Neural-network predictions for real and hypothetical materials (not calculations):

Task: estimate the ML-r²SCAN result for the (101) V$_{5}$Zn$_{10}$Co$_{4}$Ni$_{8}$Ir$_{3}$ surface [Cm].
Answer: work function φ 4.7 eV